Estimates, from a fitted model

For each compound: ML-estimated highest zone-centre phonon frequency [cm^-1]; ML-estimated volume per atom [Å³]; ML-estimated bulk modulus [GPa]
AuSe2B: 616 18.94 61
GeNF: 897 12.82 65
Ru<sub>0.79</sub>Pt<sub>0.21</sub>Se<sub>2</sub>: 286 18.14 138
MoS<sub>10</sub>Ni<sub>3</sub>Se<sub>2</sub>: 499 20.1 33.2
Mn<sub>3</sub>Si<sub>2</sub>O<sub>8</sub>: 971 10.44 136
LiCo<sub>0.51</sub>Mn<sub>1.49</sub>O<sub>4</sub>: 644 9.78 119
La<sub>4</sub>Te<sub>2</sub>N<sub>2</sub>O: 564 24.4 63
KHI<sub>2</sub>: 1194 34.8 10.8
Rb5GeAs3: 270 35.2 17.9
Dy<sub>2</sub>MoCl<sub>4</sub>O<sub>20</sub>: 1339 14.20 31.7
Sr<sub>2</sub>Pd<sub>7</sub>RuP<sub>6</sub>O<sub>27</sub>: 1116 12.97 71
Fe<sub>1.091</sub>Al<sub>1.908</sub>Br<sub>3.84</sub>Cl<sub>0.16</sub>: 470 26.9 16.8
MgC<sub>2</sub>Se<sub>2</sub>(OF)<sub>6</sub> (#148): 1312 13.72 17.2
Mn<sub>3</sub>H<sub>26</sub>P<sub>2</sub>S<sub>8</sub>N<sub>10</sub>: 2750 11.82 19.5
Sr<sub>4</sub>NdBi<sub>3</sub>O<sub>10</sub>: 645 17.44 62
K3AlN2: 685 19.30 43.2
BiPO<sub>3</sub>: 1079 15.08 46.2
Lu2CoO6: 767 12.01 128
Ba<sub>2</sub>As<sub>1.14</sub>P<sub>0.86</sub>O<sub>7</sub>: 1083 16.08 57
Na<sub>0.05</sub>Ag<sub>0.95</sub>AlTe<sub>2</sub> (#166): 318 29.0 41.0
Sr<sub>3</sub>As<sub>4</sub>Al<sub>2</sub>: 350 26.7 49.5
Rb2PtCl4 (rubidium tetrachloroplatinate(II)): 326 31.9 13.4
Si<sub>0.11</sub>Ge<sub>0.89</sub>: 398 22.3 77
Hf<sub>4</sub>AlO<sub>3</sub>: 536 13.75 203